Surrogate-model predictions

Calculations on I41/amd Mo2N(101) on top of P-6m2 WC(11-20) with ML-r2SCAN+rVV10 yield a work of separation of 5.46 J/m^2. Calculations on P4/mmm CoPt(101) on top of F-43m BN(110) with ML-r2SCAN+rVV10 (remark: this method failed a lab check: work of separation) yield a work of separation of 1.53 J/m^2. Calculations on Pm-3m YbIn(111) on Fm-3m Pb(100) with ML-r2SCAN+rVV10 yield a work of separation of 1.31 J/m^2. With ML-r2SCAN+rVV10, we obtain for R-3c Zr3O(10-11) on top of P63/mmc Tc(0001) a work of separation of 3.69 J/m^2. Calculations on the PtSi(210)/La(111) interface with ML-r2SCAN+rVV10 (remark: this method has passed no lab check, and failed one on pairs that react) yield a work of separation of 3.07 J/m^2. With ML-r2SCAN+rVV10, we obtain for I4mm BaSrTi2O6(100) [perovskite (110)] on R-3m NaLuS2(10-14) a work of separation of 0.83 J/m^2. With ML-r2SCAN+rVV10, we obtain for Pm-3m LaMg(110) on top of P63/mmc Cd(10-10) a work of separation of 1.75 J/m^2. With ML-r2SCAN+rVV10, we obtain for P-3m1 ZrSe2(0001) on top of F-43m ZnS(111)A a work of separation of 0.3 J/m^2. With ML-r2SCAN+rVV10, we obtain for Pm-3m TaIr3(100) on top of I4/mmm Sr4As2O(001) (remark: this method failed a lab check: work of separation) a work of separation of 1.85 J/m^2. With ML-r2SCAN+rVV10, we obtain for Pm-3m CuAu3(100) on Pm-3n V3Si(100) a work of separation of 3.82 J/m^2. Calculations on P63/mcm Zr5Si3(10-10) on top of Amm2 BaTiO3(010) with ML-r2SCAN+rVV10 (remark: this method failed a lab check: work of separation) yield a work of separation of 2.38 J/m^2. With ML-r2SCAN+rVV10, we obtain for Cmcm SrSn(001) on top of Pm-3m YPt3(111) a work of separation of 2 J/m^2. With ML-r2SCAN+rVV10, we obtain for P63/mmc AlTi4N3(0001) on top of Pm-3m ScRh3(110) a work of separation of 5.22 J/m^2. Calculations on I41/amd Mo2N(001) on Cmmm BiTi8O7(010) with ML-r2SCAN+rVV10 yield a work of separation of 2.92 J/m^2. With ML-r2SCAN+rVV10, we obtain for Pnnm Pd2B(010) on top of Pm-3m HoHg(110) a work of separation of 2.93 J/m^2. With ML-r2SCAN+rVV10, we obtain for I4/mcm Nb5Ge3(211) on P63/mmc Dy(10-10) a work of separation of 3.05 J/m^2.